Machine-learning estimates

With ML-r2SCAN+rVV10 with HSE06 band edges, we obtain for Cmcm BaPd(010)/Fm-3m MgS(100) (remark: this method failed a lab check) an n-type SBH of 0.65 eV. With ML-r2SCAN meta-GGA, we obtain for orthorhombic Cs2TiTeSe2(0 0 1) (space group Cmcm) a valence band maximum below the vacuum level of 4.30 eV. Calculations on hexagonal CoFeO2 (space group P63/mmc) (at 300 K) with ML-r2SCAN+U yield an isotopically pure lattice thermal conductivity of 19.6 W/m·K. With ML-r2SCAN+rVV10, we obtain for monoclinic CsVSe2 (space group C2/c) (at 300 K) an isotopically pure lattice thermal conductivity of 1.33 W/m·K. With ML-r2SCAN meta-GGA, we obtain for Sn in Ag at 650 K a free energy of solute segregation to grain boundaries of -0.14 eV. Calculations on TiC on diamond(110) with ML-r2SCAN meta-GGA yield an interfacial energy of 3.78 J m⁻². Calculations on rhombohedral Y4Rh9Si5 (space group R-3m) with ML-r2SCAN meta-GGA yield a bulk modulus B of 175 GPa. With ML-HSE06 hybrid DFT, we obtain for triclinic Zr2Te4O11Cl2 (space group P-1) a predicted band-gap energy of 4.34 eV. Calculations on Fm-3m NaF(100) deposited on Pnma YCrO3(001) with ML-r2SCAN+rVV10 (remark: this method failed a lab check) yield a work of interfacial separation of 0.78 J m⁻². Calculations on CaZn(OH)2Cl2 (space group P3m1) with ML-r2SCAN+rVV10 yield a hole mass of 3.16 m_e. Calculations on amorphous Na-Hf-O-N (cation ratio Na:Hf = 55:45, N/(N+O) = 0.8) with ML-r2SCAN meta-GGA (remark: a learned potential made the glass) yield a low-frequency dielectric constant of 14.8. With ML-r2SCAN+rVV10 with HSE06 band edges, we obtain for the lithiophosphate-type Li3PO4(010)–Ir(111) interface an n-type SBH of 4.75 eV. With ML-DFT (PBEsol), we obtain for cubic Li6CuH8(1 1 0) (space group Fm-3m) a surface formation energy of 0.42 J m⁻². With ML-r2SCAN+rVV10 with HSE06 band edges, we obtain for monolayer h-BN on NiTe2 (remark: this method failed a lab check) an n-type SBH of 3.41 eV. Calculations on cubic ScHfNi2(1 0 0) (space group Fm-3m) with ML-BEEF-vdW, on RPBE's structures yield a CO adsorption energy (BEEF-vdW) of -2.31 eV. With an ML model of a dielectric-dependent hybrid+SOC, we obtain for the Pb0.5Ca0.5HfO3/KNbO3 heterojunction (substrate: KNbO3(001)) (remark: this method failed a lab check) a conduction-band offset (KNbO3 minus Ca0.5Pb0.5HfO3) of -2.40 eV.